## TbFeWO6 [P-31c], at 300 K
ML-r²SCAN+U results
isotopically pure lattice thermal conductivity: 4.7 W/(m K)

## GaIn2Sb3 [I-4m2], temperature: 300
ML-r²SCAN+rVV10 results
mean lattice thermal conductivity with one isotope of each element at 300 K by the Boltzmann equation in r2SCAN: 11.8 W/(m K)

## rhombohedral Bi2TeS2 [R3m, No. 160], calculated at 300 K
ML-r²SCAN+rVV10 results
isotopically pure lattice thermal conductivity: 1.78 W/(m K)

## triclinic BaMg14FeO16 (barium magnesium iron oxide) [P-1, No. 2], calculated at 300 K
ML-r²SCAN+U results
isotopically pure lattice thermal conductivity: 5.1 W/(m K)

## matlockite-type gadolinium oxychloride, calculated at 300 K
ML-r2SCAN results
isotopically pure lattice thermal conductivity: 5.5 W/(m K)

## Ag2CdGeSe4 [I-42m], at 300 K
ML-r2SCAN results
isotopically pure lattice thermal conductivity: 0.55 W/(m K)

## monoclinic ZrY2GeSe6 [P21/m, No. 11], calculated at 300 K
ML-r²SCAN+rVV10 results
isotopically pure lattice thermal conductivity: 1.82 W/(m K)

## monoclinic LuTlP2S6 [P21, No. 4], calculated at 300 K
ML-r2SCAN results
isotopically pure lattice thermal conductivity: 0.73 W/(m K)

## Y5O6(BO3) [Ama2]
ML-r2SCAN results
mean lattice thermal conductivity with one isotope of each element at 300 K by the Boltzmann equation in r2SCAN: 2.20 W/(m K)

## triclinic AgFeTeSeO8 [P-1, No. 2], calculated at 300 K
ML-r²SCAN+U results
isotopically pure lattice thermal conductivity: 2.06 W/(m K)

## monoclinic BiV3O9 (bismuth vanadium oxide) [P21/m, No. 11], calculated at 300 K
ML-r2SCAN results
isotopically pure lattice thermal conductivity: 1.60 W/(m K)

## tetragonal MnCaPF [P4/nmm, No. 129], calculated at 300 K
ML-r2SCAN results
isotopically pure lattice thermal conductivity: 8.1 W/(m K)

## Sc2TiO5 [Pnma], at 300 K
ML-r2SCAN results
isotopically pure lattice thermal conductivity: 4.6 W/(m K)

## tetragonal Ba3Al2F12 (barium aluminum fluoride) [P4/mbm, No. 127], calculated at 300 K
ML-r2SCAN results
isotopically pure lattice thermal conductivity: 1.42 W/(m K)

## cubic Mg2CoWO6 (magnesium cobalt tungsten oxide) [Fm-3m, No. 225], calculated at 300 K
ML-r²SCAN+U results
isotopically pure lattice thermal conductivity: 4.6 W/(m K)

## SrMg3(CO3)4 [R32], at 300 K
ML-r2SCAN results
isotopically pure lattice thermal conductivity: 2.79 W/(m K)